* ZnSn<sub>4</sub>Al<sub>2</sub> [P2<sub>1</sub>/m]: ML-r2SCAN reflectance (633 nm) 75.6 %
* Pd<sub>3</sub>Sc<sub>2</sub>Sb [Pnma]: ML-r2SCAN+rVV10 Young's modulus 95 GPa
* Pb<sub>2</sub>CrNbO<sub>6</sub> [Fm-3m]: ML-r2SCAN+U distance to the next valence band of its spin 0.022 eV
* BaAs<sub>2</sub>Te<sub>2</sub>Se<sub>6</sub> [P-1]: ML-r2SCAN+rVV10 elastic constant (C33) 35 GPa
* NaCaPS<sub>4</sub> [P4<sub>2</sub>nm]: ML-r2SCAN+rVV10 density 2.32 g/cm³
* CaRu6Ir2 [P6/mmm]: ML-r2SCAN interband ε2 (0.5 eV) 122
* Rb₂PdI₂Br₄ [I4/mmm]: ML-r2SCAN+rVV10 Debye temperature of the mean phonon frequency 172 K
* AuSbCr4S8 [F-43m], at 300 K: ML-r2SCAN heat capacity weighted anharmonic linewidth percent of frequency 1.79